# Surrogate-model predictions for possibly hypothetical materials

| crystal | symmetry | system | method | ionization potential (IP) [eV] |
|---|---|---|---|---|
| Ba2InSbS5 | Cmc21 | (100) surface, from the bulk band edges | ML-HSE06 | 4.86 |
| cubic RbMnCl$_3$(211) surface | Pm$\bar{3}$m, No. 221 | from the bulk band edges | ML-r2SCAN+U | 7.50 |
| monoclinic Ca$_7$Mg$_2$N$_6$(100) surface | C2/m, No. 12 | from the bulk band edges | ML-HSE06 | 2.63 |
| monoclinic C$_{12}$H$_8$Ag$_2$MgN$_8$(110) surface | C2/c, No. 15 | from the bulk band edges | ML-HSE06 | 6.59 |
| cubic NaBaAgSiO$_4$(110) surface | P2$_1$3, No. 198 | from the bulk band edges | ML-r2SCAN | 4.38 |
| Sr3Ga4O9 | P-1 | (-111) surface, from the bulk band edges | ML-HSE06 | 6.84 |
| TlO | I4/mcm | (110) surface, from the bulk band edges | ML-HSE06 | 5.11 |
| monoclinic ZrGe$_2$O$_6$(110) surface | C2/c, No. 15 | from the bulk band edges | ML-HSE06 | 8.65 |
| monoclinic Bi$_6$Mn$_4$O$_{17}$(001) surface | P2/c, No. 13 | from the bulk band edges | ML-HSE06 | 5.85 |
| monoclinic In(H$_2$PO$_2$)$_3$(100) surface | C2/m, No. 12 | from the bulk band edges | ML-r2SCAN+rVV10 | 6.79 |
| triclinic Sc$_{17}$RuMo$_3$O$_{36}$(102) surface | P1, No. 1 | from the bulk band edges | ML-HSE06 | 6.19 |
| triclinic C$_{10}$H$_{17}$N$_7$O$_2$(011) surface | P$\bar{1}$, No. 2 | from the bulk band edges | ML-r2SCAN | 5.73 |
| tetragonal MnZnCd$_2$Te$_4$(112) surface | P$\bar{4}$m2, No. 115 | from the bulk band edges | ML-r2SCAN+rVV10 | 5.49 |
| orthorhombic La$_3$NbO$_7$(010) surface | Pnma, No. 62 | from the bulk band edges | ML-HSE06 | 4.36 |
| GeO6Si2Sr | Cmcm | (110)-oriented surface, from the bulk band edges | ML-r2SCAN | 6.30 |
| tetragonal Rb$_4$YNp$_3$O$_{12}$(001) surface | I4/mmm, No. 139 | from the bulk band edges | ML-HSE06 | 4.34 |
| In2SbP | Cm | (010) surface, from the bulk band edges | ML-HSE06 | 4.94 |
| orthorhombic SrBi$_4$Ti$_4$O$_{15}$(100) surface | Cmc2$_1$, No. 36 | from the bulk band edges | ML-r2SCAN | 7.02 |
| monoclinic SrLi$_2$MnV$_2$O$_8$(10$\bar{2}$) surface | C2/c, No. 15 | from the bulk band edges | ML-r2SCAN+U | 5.56 |
| monoclinic FeC$_6$N$_6$H$_4$(012) surface | P2$_1$/c, No. 14 | from the bulk band edges | ML-r2SCAN+rVV10 | 6.53 |
| orthorhombic Mg$_3$BeS$_4$(010) surface | Pmn2$_1$, No. 31 | from the bulk band edges | ML-r2SCAN | 6.72 |
| monoclinic PdS$_2$(100) surface | P2$_1$/c, No. 14 | from the bulk band edges | ML-r2SCAN | 5.30 |
| SrNa2F6 | P-1 | (010) surface, from the bulk band edges | ML-r2SCAN+rVV10 | 8.11 |
| Sr2CaPbS4 | P2/m | (31-1) surface, from the bulk band edges | ML-r2SCAN+rVV10 | 4.49 |